This document contains no calculations or measurements, only machine-learned estimates of what each named method would give. Some random noise has been added.

Result for interstitial Al at the buried interface of Gd3Si5-covered Ge(100) (remark: an idealized interface), ML-r²SCAN level, segregation energy (negative when the best interface site is more stable than a site inside the semiconductor): -3.26 eV.
In this work, the dopant segregation energy (positive if the dopant prefers the semiconductor interior to every interface site) for substitutional Al on the Si site at the interface between HfRh (relaxed from COD 1522742) and Si(111) (remark: an idealized interface) at the ML-r²SCAN level is about -1.68 eV.
ML-r²SCAN puts the interface segregation energy (lowest-energy interface site minus semiconductor bulk site) for the Cl_i defect at the YGe/Si(100) interface (remark: an idealized interface) at about -3.4 eV.
Checked the ML-r²SCAN interface segregation energy for substitutional N on the Si site sitting between the Ca film and the Si(111) surface (remark: an idealized interface) and got about -1.2 eV.
When the Au_i defect at the buried interface of ScNi-covered Si(100) (remark: an idealized interface) is treated with ML-r²SCAN, the bulk-to-interface transfer energy (dopant energy at the best interface site minus that in the semiconductor) is -3.5 eV.
The ML-r²SCAN functional places the segregation energy for interstitial Nb at the boundary between Si(100) and a film of CaO (remark: an idealized interface; a learned potential made the glass) at about 0.33 eV.
Applied to an extra F atom between lattice sites placed at the NbGe2 (CrSi2 type)-on-Ge(110) interface (remark: an idealized interface), ML-r²SCAN gives the solute segregation energy (energy with the dopant at its preferred interface site less that with it in the semiconductor) as about -0.9 eV.
Note that the ML-r²SCAN interface segregation energy (referenced to the dopant inside the semiconductor, negative if the best interface site attracts it) for one vanadium atom in an interstitial position at the interface between HfGe and Si(110) (remark: an idealized interface) is -2.4 eV.
